These calculated values have been blurred a little, so none is exact.

The approximate r²SCAN functional places the highest saddle-point energy for solute jumps for Ge-vacancy-assisted migration of Ge-site C in Ge (Fd3̄m, diamond-cubic, charge state 0) (remark: The final single points moved r2SCAN's barrier by -0.16 eV, so it depends on the k-points, or on which electronic state a run finds; At the lowest form or the saddle a carrier is only weakly bound, and spreads over much of the supercell) at 2.18 eV.
In the approximate PBE0 description of a pair made of a C atom occupying a Si lattice site and an As atom occupying a Si lattice site in α-quartz SiO₂ (remark: the host may rearrange around As_Si–C_Si(-1)), the association energy (As_Si′ + C_Si× -> (As_Si–C_Si)′, > 0 is attractive) is 1.5 eV.
For Cl on O's site next to interstitial O in monoclinic ZrO2 (P21/c) (remark: Cl_O–O_i(+3) has rearranged away from the named sites), the association energy (Cl_O• + Oᵢ•• -> (Cl_O–Oᵢ)•••, > 0 is attractive) at the approximate HSE06 level of theory is about 0.39 eV.
Turning to Ru migration by the interstitial mechanism in ZrSiO4 (I41/amd, zircon-type, charge +2) (remark: At the highest saddle the closed shell isn't the lowest electronic state; If the spin changes on the way, to 2 unpaired electrons, the barrier in r2SCAN could be as low as 1.82 eV; If the spin changes on the way, to 2 unpaired electrons, the barrier in HSE06 could be as low as 1.93 eV), the approximate HSE06 migration barrier Em in the [0 0 1] direction amounts to 2.16 eV.
Result for a pair made of a vacant Mo site and a Se atom occupying a S lattice site in 2H-MoS₂, approximate r²SCAN level, trap level Et − Ev (-/0): about -0.13 eV.
In the approximate r²SCAN+rVV10 with HSE06 band edges description of the cubic CsH(111)/monoclinic MgWO₄(010) heterojunction, the Ev(film) - Ev(substrate) is 4.44 eV.
According to approximate r²SCAN, the lowest energy found relative to the nearest-neighbour configuration for defects 4.05 Å apart in charge state -3 for a pair made of a N atom occupying an O lattice site and a Mg atom occupying a Zr lattice site in m-ZrO₂ equals -0.3 eV.
At the approximate r²SCAN+rVV10 with HSE06 band edges level, the hole Schottky barrier for Pm-3m LaMg(110) on I4/mmm Bi2O2Te(103) (remark: this method failed a lab check: a barrier's change between two metals on one substrate) is about 0.11 eV.
We report the approximate HSE06 energy barrier for migration within the (0 0 1) plane for Cr hopping between interstitial positions in SnO (P4/nmm, tetragonal, charge state 0, unpaired electrons: 2) (remark: At the lowest form or the saddle a carrier is only weakly bound, and spreads over much of the supercell; If the spin changes on the way, to 4 unpaired electrons, the barrier in r2SCAN in the smaller cell could be as low as 1.52 eV) as about 2.1 eV.
Based on approximate r²SCAN, the E(impurity in Si₀.₅Ge₀.₅) − E(impurity in Ge) for interstitial sodium at the interface of Si₀.₅Ge₀.₅ grown on (001)-oriented germanium (incorporated dose: 1.55x10^14 at/cm2) (remark: the alloy is an ordered stand-in) is estimated at about -0.1 eV.
The approximate HSE06 + spin-orbit coupling prediction for the Ec(second layer) - Ec(first layer) of the GaN/In₀.₃₇₅Al₀.₆₂₅N heterojunction, (101̄0) orientation, at the in-plane lattice constant of ZnO is about -0.53 eV.
Checked the approximate PBE0 trap level Et − Ev (3-/-) for La on Hf's site next to Mg on Hf's site in HfZrO4 (Pc, an ordered alloy) and got 1.87 eV.
